Neural-network predictions for materials that may not exist:

[ML-r2SCAN+rVV10] R-3m B(11-20) on Pm-3n Nb3Sn(110) (remark: this method failed a lab check): work of separation (WoS) = 5.0 J m-2
[ML-r2SCAN+rVV10] HfCoBN (101) [P4/nmm]: workfunction = 3.9 eV
[an ML model of a learned potential] a-SiTaLaAlOx (Si:Ta:La:Al = 68:16:13:3): ρ_mass = 3.6 g/cm3
[ML-HSE06] AgGaTeSe [Cc], Ga(Ag) center (remark: further charges may be stable): (+/0) charge transition level above the VBM = 0.9 eV
[ML-HSEsol] Mg8Zn3AlSe12 [P1]: enthalpy of formation = -1.2 eV atom⁻¹
[ML-r²SCAN] Te [Fm-3m], dilute Hf solute: solution enthalpy referenced to the pure solute element = -2.1 eV
[ML-r²SCAN] CsAcAs4Se12 [P21]: effective mass (holes) = 2.6 mₑ
[ML-r²SCAN] YCo2Ga2 [P-3m1], (01-12) surface: surface energy γ = 1.4 J m-2
[an ML model of a dielectric-dependent hybrid + SOC] Bi0.5La0.5ScO3/LaLu0.75Al0.25O3 interface (substrate: NdScO3(001)) (remark: this method failed a lab check): valence band offset ΔE_v (positive if lower in LaAl0.25Lu0.75O3) = 0.3 eV
[ML-r²SCAN] In2BiTe [R-3m]: incompressibility = 46 GPa
[ML-r2SCAN with HSE06 band edges] CdAl4As4Se [R3m], Li(Cd) center (remark: further charges may be stable): (0/-) charge transition level above the VBM = 0.3 eV
[an ML model of the study of adsorption in HSE06+D4 (starting from r2SCAN's structures)] Sc3Ni2Ir (101) [P4/mmm]: HSE06-D4 E_ad of H = -1.1 eV
[ML-r2SCAN+rVV10 with HSE06 band edges] ScPO4(100) (zircon structure)–Pb(111) interface: n-type Schottky barrier = 1.7 eV
[ML-HSE06] Ni3V2O8 (nickel orthovanadate) [P-6m2], (10-10) face, from the bulk band edges: E_vac − E_VBM = 8.3 eV
[ML-r²SCAN] HfMg5V2O12 [Pn-3], Va(O) (q = 0) center, in the oxygen-rich limit: ΔE_f = 4.4 eV
[ML-r²SCAN] KBa2GdF8 (112) [I4/mmm]: surface energy γ = 0.4 J m-2